Surrogate-model predictions

{"formula": "Nb2Se(100) deposited on TlCl(110)", "xc": "ML-r2SCAN+rVV10", "remark": "this method failed a lab check: work of separation", "work of separation [J/m2]": 0.76}
{"formula": "ErMg(111) deposited on Ag(111)", "xc": "ML-r2SCAN+rVV10", "work of separation [J/m2]": 2.26}